The (110) surface of ZrInPdPt in Cmm2 was studied in ML-r²SCAN, where its energy of nitrogen adsorption with the regularized-restored SCAN (r²SCAN) functional equals -0.7 eV.
LaYMg11Al3Au12 (311) in F-43m, #216 was studied in ML-RPBE, where its RPBE adsorption energy of N equals -0.8 eV.
CuPd12Ag3 (001) in P4/mmm, #123 was studied in ML-RPBE, where its RPBE adsorption energy of H equals -0.3 eV.
Within an ML model of the study of adsorption in HSE06 (starting from r2SCAN's structures), AlTi4P3Se4 (001) in P-42m, #111 is found to have a ΔE_Cl* (HSE06) of 0.5 eV.
Zr2TaC2 (001) in Fddd, #70 was studied in ML-BEEF-vdW, on RPBE's structures, where its O adsorption energy (BEEF-vdW) equals -3.1 eV.
Pd9Tl2Sb (116) in I4mm, #107 was studied in ML-r²SCAN, where its energy of sulfur adsorption with the regularized-restored SCAN (r²SCAN) functional equals -1.5 eV.
Within ML-RPBE, CCu2Si2 (01-12) in P-3m1, #164 is found to have a RPBE adsorption energy of H of -0.5 eV.
Ti2TaMo2 (11-20) in R-3m, #166 was studied in an ML model of the study of adsorption in HSE06 (starting from r2SCAN's structures), where its ΔE_O* (HSE06) equals -2.9 eV.
Within an ML model of the study of adsorption in HSE06+D4 (starting from r2SCAN's structures), BaTa9Sn4 (001) in I4/mcm, #140 is found to have an energy of adsorption of hydrogen from D4-corrected HSE06 of -0.4 eV.
The (11-1) surface of PdPt3Ga in P-1 was studied in ML-RPBE, where its ΔE_CO* (RPBE) equals -1.6 eV.
La3BiSe6 (010) in Pnnm, #58 was studied in an ML model of the study of adsorption in HSE06+D4 (starting from r2SCAN+rVV10's structures), where its energy of adsorption of oxygen from D4-corrected HSE06 equals 0.4 eV.
IrNi (0001) in R-3m, #166 was studied in ML-r²SCAN, where its energy of hydrogen adsorption with the regularized-restored SCAN (r²SCAN) functional equals -0.6 eV.
The (-112) surface of CdBiSb in P-1 was studied in an ML model of the study of adsorption in HSE06 (starting from r2SCAN's structures), where its ΔE_H* (HSE06) equals 0.4 eV.
The (103) face of Han purple (BaCuSi2O6) in I4/mmm, #139 was studied in an ML model of the study of adsorption in HSE06+D4 (starting from r2SCAN's structures), where its energy of adsorption of hydrogen from D4-corrected HSE06 equals -1.0 eV.
The (100) surface of SmRu4Al8 in I4/mmm was studied in an ML model of the study of adsorption in HSE06+D4 (starting from r2SCAN's structures), where its HSE06-D4 adsorption energy of CO equals -2.2 eV.
PtCu2 (10-10) in P-3m1, #164 was studied in an ML model of the study of adsorption in HSE06+D4 (starting from r2SCAN's structures), where its energy of adsorption of hydrogen from D4-corrected HSE06 equals -0.7 eV.